Machine-learning estimates

With ML-r2SCAN, we obtain for tetragonal intermetallic Ni₃Ag [P4/mmm] a bulk modulus B of 171 GPa. With ML-r2SCAN+rVV10, we obtain for the (118) surface plane of tetragonal SmCrO₄ (samarium chromium oxide) [I4₁/amd] a work function φ of 5.01 eV. Calculations on Tl and Hg on each other's sites in Tl2HgSnS4 [I-42m] (charge: 0) with ML-r2SCAN yield a swap energy ΔE_swap for two nearby atoms of 0.60 eV. Calculations on the (001) surface plane of tetragonal intermetallic TiW₆Re₃ [P4/nmm] with ML-r2SCAN yield a work function φ of 3.77 eV.